Surrogate-model predictions (not first-principles results):

ML-HSE06 predicts that Ni2InCs2I3Cl6 (space group #164) has an estimated band gap E_g of 2.84 eV.
ML-r²SCAN predicts that Rb3Ag3P2 (space group R-3m) has a valence-band hole effective mass of 1.30 mₑ.
ML-r²SCAN gives Na4Nb(NO2)6·H2O (space group C2/c) an effective mass of electrons of 14.3 mₑ.
ML-r²SCAN predicts that TiAlYO5 (space group #36) has an estimated band gap E_g of 3.57 eV.